Estimated by a model fitted to DFT

formula, space group, case, functional, remark, result
monoclinic HfO2, -, substitutional Li on the Hf site and one Mg atom in place of a host Hf atom on neighbouring sites, ML-HSE06, shallow levels aren't counted, "-3/-5 level, VBM-referenced 2.49 eV"
silicon, -, complex of K at a site normally held by Si and Te substituting for Si at nearest-neighbour separation, surrogate HSE06, -, binding energy (Fermi level at mid-gap) 1.99 eV
zinc-blende GaP, -, Si atom at an interstitial site carrying total charge +4, ML-predicted r2SCAN, -, diffusion barrier 2.07 eV
zinc-blende ZnS, F-43m, first-neighbour pair formed by the Y_Zn substitutional defect and one Fe atom in place of a host Zn atom, ML-estimated HSE06, shallow levels aren't counted, thermodynamic 0/-1 level above the valence band 3.32 eV
diamond, -, nearest-neighbor pair of In on the C site and a B atom occupying a C site, ML-predicted HSE06, shallow levels aren't counted, +1/0 level relative to the VBM 0.7 eV
GaN, P63mc, "Zr migration by the interstitial mechanism, wurtzite, charge +4", ML-HSE06, -, migration barrier 1.82 eV
zinc-blende GaAs, -, Be_Ga substitutional defect adjacent to a single C atom replacing Ga, surrogate HSE06, -, binding energy of the complex formed via Be_Ga(-1) + C_Ga(+1) → Be_Ga–C_Ga(0) 0.25 eV
monoclinic ZrO2, P21/c, nearest-neighbor pair of substitutional germanium on the zirconium sublattice and a Fe_Zr substitution, ML-estimated HSE06, -, binding energy when E_F lies at the conduction band's bottom -0.46 eV
β-Ga2O3, -, W at a site normally held by Ga as a nearest neighbour of a single Cl interstitial, estimated HSE06, shallow levels aren't counted, thermodynamic charge transition level (0/-1) from the valence band 3.98 eV
wurtzite AlN, -, V_Al-N_i pair, ML-estimated HSE06, shallow levels aren't counted, transition level for +1/0 relative to the VBM 1.67 eV
wurtzite ZnO, -, nearest-neighbour configuration of the Li_Zn substitutional defect and one Fe atom in an interstitial position, surrogate HSE06, shallow levels aren't counted, energy of the +2/+1 transition below the conduction band bottom 1.56 eV
TiC, -, "He_i, rock-salt", ML-estimated r2SCAN, -, hopping barrier for long-range diffusion 1.43 eV
4H-SiC, -, titanium on the silicon site paired with a Fe_i interstitial, surrogate HSE06, -, complex binding energy for total charge +2 0.63 eV
zinc-blende ZnTe, -, 0 state of Sn on the Zn site paired with a Zn vacancy, estimated r2SCAN, -, kinetic barrier to long-range diffusion 1.54 eV
HfZrO4, Pc, "nearest-neighbor pair of the oxygen vacancy and an iron atom occupying a zirconium site, an ordered alloy", surrogate HSE06, shallow levels aren't counted, transition level above valence band (-3/-4) 5.38 eV
α-Al2O3, -, Cl occupying one O site in the first coordination shell of Nb at a site normally held by Al, surrogate HSE06, -, pair binding energy at total charge +2 -0.24 eV